# Values estimated by a neural network for known or invented materials (not calculations)

When the Cd₀.₉₃₇₅Zn₀.₀₆₂₅Te/Hg₀.₃₇₅Cd₀.₆₂₅S₀.₂₅Te₀.₇₅ heterojunction, (001) orientation, at the in-plane lattice constant of MgS₀.₁₂₅Te₀.₈₇₅ is calculated with ML-HSE06 with spin–orbit coupling (remark: this method failed a lab check), the valence band step from Hg₀.₃₇₅Cd₀.₆₂₅S₀.₂₅Te₀.₇₅ to Zn₀.₀₆₂₅Cd₀.₉₃₇₅Te is 0.01 eV.
When the Hg₀.₂₅Zn₀.₂₅Mg₀.₅Se/In₀.₅₆₂₅Ga₀.₄₃₇₅As₀.₈₁₂₅Sb₀.₁₈₇₅ heterojunction, (110) orientation, at the in-plane lattice constant of Al₀.₈₁₂₅Ga₀.₁₈₇₅As is calculated with ML-HSE06 with spin–orbit coupling (remark: this method failed a lab check), the valence band step from In₀.₅₆₂₅Ga₀.₄₃₇₅As₀.₈₁₂₅Sb₀.₁₈₇₅ to Hg₀.₂₅Zn₀.₂₅Mg₀.₅Se is -1.40 eV.